Fm-3m BaF2(110) on Fd-3m CoAl2O4(100)
functional: ML-r2SCAN+rVV10
remark: this method failed a lab check
interfacial work of separation: 1.24 J/m^2

P21/c Pd7Se2(001) on P63/mmc LaSeF(10-10)
functional: ML-r2SCAN+rVV10
remark: this method failed a lab check
interfacial work of separation: 0.91 J/m^2

P63/mmc C(0001) on R-3m CuFeO2(01-12)
functional: ML-r2SCAN+rVV10
remark: this method failed a lab check
interfacial work of separation: 0.38 J/m^2

SrS$_{2}$(001)/monoclinic Ga$_{2}$O$_{3}$(100) junction
functional: ML-r2SCAN+rVV10
remark: this method failed a lab check
interfacial work of separation: 0.31 J/m^2